Estimates, from a fitted model

For each compound: ML-estimated fundamental band gap [electron volts]; ML-estimated static dielectric constant ε_s; ML-estimated formation enthalpy [eV per atom]; ML-estimated total thermal conductivity [W m⁻¹ K⁻¹]
RuSb1.96C0.04 | 0.30 34 -0.16 7.8
CrAl(BiO3)2 | 2.31 45 -2.0 1.9
Ba2MoO5 | 3.48 17 -2.8 1.6
Sr3Tm3In5Ag4Se17 | 1.66 16 -1.2 0.59
Cs3Sb0.43Bi1.57Cl9 | 2.93 11 -1.6 0.30
Y2S2.55O0.45 | 2.97 15 -2.7 2.5
BaAgGaSe3 | 2.12 12 -1.2 0.54
Ho0.95Er0.05AgS2 | 2.41 15 -1.5 0.8
Sb0.97Si0.03S | 1.27 65 -0.27 1.1
Rb2NaYSbCl11 | 3.21 6.0 -1.8 0.55
Ba1.98Pb0.02H3Br | 2.78 10 -1.1 1.9
Ba0.79La0.21TiO3 | 3.40 210 -3.5 2.1
AgSb0.99As0.01Se2 | 0.67 80 -0.20 0.51
Sn0.79Ge0.21O2 | 3.82 13 -2.0 32
P63/mmc Sc2SeO2 | 2.68 17 -3.3 6.9
Ca0.8Sr0.2NbNO2 | 2.21 50 -2.5 2.5
P4/nmm Na3WCl0.8I0.2O4 | 4.82 6.1 -2.2 1.6
AgTbS2 | 2.24 16 -1.5 1.0
Ta1.8Co0.2O5 | 3.38 38 -2.9 3.1
La2ZrO5 | 4.97 21 -3.8 3.2
PbSn6Te10 | 0.26 62 -0.27 0.58
Ge0.02S0.01Pb0.98Se0.99 | 0.24 260 -0.49 1.5
H3As0.9P0.1O4 | 5.61 5.6 -1.3 2.1
K2VO2Cl3 | 2.70 6.0 -2.1 1.2
CeNaS6As2 | 1.97 12 -1.0 0.9
RbV0.96Nb0.04Cu2S4 | 1.47 7.9 -0.9 1.4
Sn0.22Pb0.78Se | 0.05 270 -0.48 1.3
K3B6S10Br | 3.34 6.9 -0.9 1.6
K0.75Na0.25F | 10.42 5.7 -2.9 4.0
Li2SePbS4 | 1.60 17 -0.72 1.2
KRbSb2Se8 | 1.72 14 -0.52 0.63
BaTmCuO3 | 3.23 13 -2.8 2.0